Q: What does ML-r2SCAN meta-GGA give for CaSn<sub>2</sub>O<sub>3</sub> in #65 (at a temperature of 300 K)?
A: The k<sub>L</sub> (no isotope scattering) is 6 W/(m·K).

Task: estimate the ML-r²SCAN+rVV10 result for a neutral S vacancy in Tb2CdS4 in Pnma (S-rich).
Answer: E<sub>f</sub> 3.5 eV